Estimates for ideal, clean interfaces

Crystal  Functional  Remark  Ideal work of separation (W_sep) [J/m^2]
fluorite-type NiSi2(111) on top of hexagonal MoSe2(0001)  ML-estimated r2SCAN+rVV10  this method failed a lab check: work of separation  0.38
orthorhombic Pd7Se4(010) on top of monoclinic Ni5Ge3(110)  ML-estimated r2SCAN+rVV10  -  2.8